Learned estimates of DFT results for real and hypothetical materials (not calculations)

We ran ML-DFT (r2SCAN) on CaMg2I6 (P1, No. 1) (remark: without LO-TO splitting) and found that its maximum zone-center phonon frequency (no LO-TO splitting) is 259 cm-1.
We ran ML-DFT (r2SCAN) on MgV2O4 (I41/amd, No. 141) (remark: without LO-TO splitting) and found that its maximum zone-center phonon frequency (no LO-TO splitting) is 666 cm-1.
We ran ML-DFT (r2SCAN) on NiGe(BO3)2 (R-3, No. 148) (remark: without LO-TO splitting) and found that its maximum zone-center phonon frequency (no LO-TO splitting) is 1257 cm-1.
We ran ML-r²SCAN+U on YMnO2 (P63/mmc) (remark: without LO-TO splitting) and found that its maximum zone-center phonon frequency (no LO-TO splitting) is 588 cm-1.
We ran ML-r²SCAN+rVV10 on LaZnAsSe (R-3m, No. 166) (remark: without LO-TO splitting) and found that its maximum zone-center phonon frequency (no LO-TO splitting) is 207 cm-1.
When rhombohedral PrNiO3 is calculated with ML-r²SCAN+U (remark: without LO-TO splitting), the maximum zone-center phonon frequency (no LO-TO splitting) is 592 cm-1.
When LiBeBO3 (P-1, No. 2) is calculated with ML-DFT (r2SCAN) (remark: without LO-TO splitting), the maximum zone-center phonon frequency (no LO-TO splitting) is 1374 cm-1.
When Fe2GaB (P-6m2, No. 187) is calculated with ML-DFT (r2SCAN) (remark: without LO-TO splitting), the maximum zone-center phonon frequency (no LO-TO splitting) is 660 cm-1.
We ran ML-DFT (r2SCAN) on SmBi3O6 (F-43m) (remark: without LO-TO splitting) and found that its maximum zone-center phonon frequency (no LO-TO splitting) is 602 cm-1.
When Cs2AgBaF6 (P4/nmm, No. 129) is calculated with ML-DFT (r2SCAN) (remark: without LO-TO splitting), the maximum zone-center phonon frequency (no LO-TO splitting) is 443 cm-1.
When double perovskite Ba2HoSbO6 is calculated with ML-DFT (r2SCAN) (remark: without LO-TO splitting), the maximum zone-center phonon frequency (no LO-TO splitting) is 774 cm-1.
We ran ML-PBE0 on SrMgSbF (Fm-3m, No. 225) (remark: without LO-TO splitting) and found that its maximum zone-center phonon frequency (no LO-TO splitting) is 276 cm-1.
When Mn5Si3 (I4mm, No. 107) is calculated with ML-DFT (r2SCAN) (remark: without LO-TO splitting), the maximum zone-center phonon frequency (no LO-TO splitting) is 433 cm-1.
When FeCeF5 (C2/c) is calculated with ML-r²SCAN+U (remark: without LO-TO splitting), the maximum zone-center phonon frequency (no LO-TO splitting) is 500 cm-1.
When RbSbO3 (Pnn2) is calculated with ML-DFT (r2SCAN) (remark: without LO-TO splitting), the maximum zone-center phonon frequency (no LO-TO splitting) is 764 cm-1.
When KLiScTaO5 (C2/m, No. 12) is calculated with ML-DFT (r2SCAN) (remark: without LO-TO splitting), the maximum zone-center phonon frequency (no LO-TO splitting) is 826 cm-1.